1. HfSi(001) on top of PtSi(011): ML-r²SCAN+rVV10 smallest cross-interface atomic separation 2.35 Å
2. Rh(100) on top of TcP₃(100): ML-r²SCAN+rVV10 smallest cross-interface atomic separation 2.22 Å